Learned estimates of DFT results.

According to ML-HSE06+D3, C14H24LiP (P-1) has an estimated smallest direct band-gap energy E_g,dir of 5.39 eV.

At the ML-r2SCAN+D4 level, W3SeO8 (No. 2) shows an estimated smallest direct band-gap energy E_g,dir of 1.28 eV.

According to ML-r2SCAN meta-GGA, YNb3O6 (No. 58) has an estimated smallest direct band-gap energy E_g,dir of 1.56 eV.

At the ML-r2SCAN+U level, ZnCo3O(AsO4)3 (No. 11) shows an estimated smallest direct band-gap energy E_g,dir of 1.55 eV.

According to ML-r2SCAN meta-GGA, MgSi7P2 (I-4m2) has an estimated smallest direct band-gap energy E_g,dir of 0.67 eV.

According to ML-HSE06 hybrid DFT, BaNbReO7 (R-3) has an estimated smallest direct band-gap energy E_g,dir of 4.53 eV.

According to ML-r2SCAN+rVV10, C12H8FeN2 (No. 11) has an estimated smallest direct band-gap energy E_g,dir of 2.74 eV.

According to ML-r2SCAN+U, Zn2Ni(AsO4)2 (No. 2) has an estimated smallest direct band-gap energy E_g,dir of 2.95 eV.

At the ML-r2SCAN+rVV10 level, silicon tetrafluoride (SiF4) (No. 65) shows an estimated smallest direct band-gap energy E_g,dir of 8.05 eV.

At the ML-HSE06 hybrid DFT level, Sc2Mg4O9 (No. 165) shows an estimated smallest direct band-gap energy E_g,dir of 4.19 eV.

According to ML-r2SCAN meta-GGA, Mg3CdFeSbF7 (No. 12) has an estimated smallest direct band-gap energy E_g,dir of 0.94 eV.

At the ML-r2SCAN+U level, Sr2Sc3Ti2O10 (Pm) shows an estimated smallest direct band-gap energy E_g,dir of 0.68 eV.